Surrogate-model predictions

TmAu (100)/zirconium trialuminide (001) by surrogate r2SCAN+rVV10 => work of separation per unit area 2.82 J m⁻²
NaHoS₂ (10-11)/silicon (110) by surrogate r2SCAN+rVV10 => work of separation per unit area 1.06 J m⁻²
CoGa (111)/SrMg₂Sb₂ (0001) by surrogate r2SCAN+rVV10 (remark: this method failed a lab check: work of separation) => work of separation per unit area 2.11 J m⁻²
neodymium monotelluride (100)/SnSb₂Te₄ (0001) by surrogate r2SCAN+rVV10 (remark: this method failed a lab check: work of separation) => work of separation per unit area 0.63 J m⁻²
tetragonal barium titanate (100)/lanthanum fluoride selenide (10-10) by surrogate r2SCAN+rVV10 => work of separation per unit area 0.89 J m⁻²
Ag₂BaSnS₄ (001)/lanthanum oxyorthosilicate (100) by surrogate r2SCAN+rVV10 => work of separation per unit area 0.7 J m⁻²
hexagonal cobalt (0001)/potassium bromide (100) by surrogate r2SCAN+rVV10 (remark: this method failed a lab check: work of separation) => work of separation per unit area 0.4 J m⁻²
titanium trialuminide (101)/calcium hydride (100) by surrogate r2SCAN+rVV10 (remark: this method failed a lab check: work of separation) => work of separation per unit area 1.67 J m⁻²
tantalum disilicide (10-10)/Nb₃B₄ (001) by surrogate r2SCAN+rVV10 => work of separation per unit area 4.08 J m⁻²
δ-NbN (100)/gallium arsenide (110) by surrogate r2SCAN+rVV10 (remark: this method failed a lab check: work of separation) => work of separation per unit area 1.06 J m⁻²
VIr₃ (110)/Li₂AgSb (110) by surrogate r2SCAN+rVV10 (remark: this method failed a lab check: work of separation) => work of separation per unit area 3.02 J m⁻²
P4/mmm MnPd(001) on F-43m InP(100) by surrogate r2SCAN+rVV10 (remark: this method failed a lab check: work of separation) => work of separation per unit area 2.44 J m⁻²
P-3m1 Ac2O3(0001) on P21 HfZrO4(001) [ferroelectric hafnia (100)] by surrogate r2SCAN+rVV10 => work of separation per unit area 1.96 J m⁻²
Pm (0001)/hexagonal molybdenum disulfide (0001) by surrogate r2SCAN+rVV10 (remark: this method failed a lab check: work of separation) => work of separation per unit area 1.66 J m⁻²
P63/mmc Ti2AlC(0001) on Pm-3m BaNbO3(110) by surrogate r2SCAN+rVV10 => work of separation per unit area 2.57 J m⁻²
Ru(0001) on Ni2Si(101) (Co2Si structure) by surrogate r2SCAN+rVV10 (remark: this method has passed no lab check, and failed one on pairs that react) => interface separation energy 4.78 J m⁻²
lithium sulfide (111)/CaMg₂Sb₂ (0001) by surrogate r2SCAN+rVV10 => work of separation per unit area 0.48 J m⁻²
YZn (111)/lithium (110) by surrogate r2SCAN+rVV10 => work of separation per unit area 1.57 J m⁻²
aluminum diboride (0001)/gallium antimonide (111)A by surrogate r2SCAN+rVV10 (remark: this method failed a lab check: work of separation) => work of separation per unit area 1.04 J m⁻²
zinc selenide (100)/tungsten diselenide (0001) by surrogate r2SCAN+rVV10 => work of separation per unit area 0.33 J m⁻²
Pm-3m FeNi3(100) on Pm-3m AuZn(100) by surrogate r2SCAN+rVV10 => work of separation per unit area 3.72 J m⁻²
palladium monogermanide (111)/Mn₅Ge₃ (10-10) by surrogate r2SCAN+rVV10 => work of separation per unit area 2.25 J m⁻²
niobium arsenide (001)/cadmium silicon arsenide (110) by surrogate r2SCAN+rVV10 (remark: this method failed a lab check: work of separation) => work of separation per unit area 3.01 J m⁻²
Pnma TiSi(110) on P4/mmm MnPt(001) by surrogate r2SCAN+rVV10 => work of separation per unit area 3.24 J m⁻²
copper (110)/lanthanum bismuthide (100) by surrogate r2SCAN+rVV10 => work of separation per unit area 1.63 J m⁻²
Fm-3m YSb(100) on P-3m1 SrMg2As2(0001) by surrogate r2SCAN+rVV10 (remark: this method failed a lab check: work of separation) => work of separation per unit area 0.72 J m⁻²
iridium (111) on Zr-terminated strontium zirconate (010) by surrogate r2SCAN+rVV10 (remark: this method failed a lab check: a work of adhesion's change between two substrates) => interface separation energy 1.59 J m⁻²
V₃Ge (100)/LiC (101) by surrogate r2SCAN+rVV10 (remark: this method failed a lab check: work of separation) => work of separation per unit area 1.69 J m⁻²
tetragonal yttrium disilicide (001)/tantalum diboride (10-12) by surrogate r2SCAN+rVV10 => work of separation per unit area 3.02 J m⁻²
lead (111)/CoSn (0001) by surrogate r2SCAN+rVV10 => work of separation per unit area 2.04 J m⁻²
Ti₂Se (100)/triiron aluminide (111) by surrogate r2SCAN+rVV10 => work of separation per unit area 3.46 J m⁻²
YAg (110)/Zr₃AlN (021) by surrogate r2SCAN+rVV10 => work of separation per unit area 2.59 J m⁻²